Surrogate-model predictions

Within surrogate HSE06, an interstitial Na atom and S at a site normally held by N side by side in β-Si3N4 is found to have a binding energy (positive if they attract) (S_N(+1) + Na_i(+1) → S_N–Na_i(+2)) of -0.54 eV.

Within surrogate HSE06, the nearest-neighbour configuration of Hf on the Ca sublattice and the Zr-on-Ca substitution in fluorite CaF2 is found to have a reaction energy gain for Hf_Ca(+2) + Zr_Ca(+2) → Hf_Ca–Zr_Ca(+4) of -1.12 eV.